glassy Ni64Y32Ti4 was studied in ML-DFT-r2SCAN (remark: a learned potential made the glass; the modulus is about 15% above a fully relaxed glass's), where its tensile modulus equals 71 GPa.